- NiAs on 4H-SiC (0001): ML-DFT-r2SCAN interface energy 1.51 J/m²
- HfCo on SiGe (100): ML-DFT-r2SCAN interface energy 0.61 J/m²
- RuB2 on InAlAs2 (001): ML-DFT-r2SCAN interface energy 1.53 J/m²
- WGe2 on AlGaN2 (000-1): ML-DFT-r2SCAN interface energy 2.13 J/m²
- La2Sb on GaAs (110): ML-DFT-r2SCAN interface energy -1.22 J/m²
- Ir2Si on AlSb(001): ML-DFT-r2SCAN interface energy 0.35 J/m²
- V3Sb on c-BN (001): ML-DFT-r2SCAN interface energy 3.66 J/m²
- IrSn on BAs (001): ML-DFT-r2SCAN interface energy 0.76 J/m²
- VPd3 on Si (100), with segregated W: ML-DFT-r2SCAN interface energy -0.27 J/m²
- Lu on GaP (110): ML-DFT-r2SCAN interface energy -2.96 J/m²
- Zr5Ge3 on Si(111): ML-DFT-r2SCAN interface energy 0.52 J/m²
- HfSn on β-Ga2O3(001): ML-DFT-r2SCAN interface energy -2.53 J/m²
- Gd on ZnTe (110): ML-DFT-r2SCAN interface energy -2.42 J/m²
- ScPd3 on AlN (10-10): ML-DFT-r2SCAN interface energy 1.69 J/m²
- Pd2Ge on 4H-SiC (0001): ML-DFT-r2SCAN interface energy 1.59 J/m²
- Ca2N on CdSe(0001): ML-DFT-r2SCAN interface energy -2.15 J/m²
- HfRh on Ga2AsSb (001): ML-DFT-r2SCAN interface energy 0.40 J/m²
- Ti3AlC2 on AlSb(110): ML-DFT-r2SCAN interface energy 0.14 J/m²
- ScSe on 3C-SiC(110): ML-DFT-r2SCAN interface energy 1.75 J/m²
- ZrB12 on CdTe(001): ML-DFT-r2SCAN interface energy 1.55 J/m²
- Y5Si3 on In2AsP (001): ML-DFT-r2SCAN interface energy -1.27 J/m²
- HfNi2Ga on Si (100), with segregated Ba: ML-DFT-r2SCAN interface energy 0.32 J/m²
- TiC on 6H-SiC (0001): ML-DFT-r2SCAN interface energy 1.13 J/m²
- PtPb4 on Ge (110): ML-DFT-r2SCAN interface energy 0.59 J/m²
- PtGe2 on AlGaSb2 (110): ML-DFT-r2SCAN interface energy 0.35 J/m²
- AuGa on InAlP2 (110): ML-DFT-r2SCAN interface energy 0.64 J/m²
- RhSi on α-Ga2O3(0001): ML-DFT-r2SCAN interface energy 0.71 J/m²
- HfPd3 on α-Ga2O3(0001): ML-DFT-r2SCAN interface energy 0.18 J/m²
- Sc3RuC4 on diamond (100): ML-DFT-r2SCAN interface energy 3.12 J/m²
- PtBi2 on AlN (10-10): ML-DFT-r2SCAN interface energy 2.43 J/m²
- YPt2 on 3C-SiC(001): ML-DFT-r2SCAN interface energy 1.11 J/m²
- ErBi on AlGaN2(000-1): ML-DFT-r2SCAN interface energy 0.62 J/m²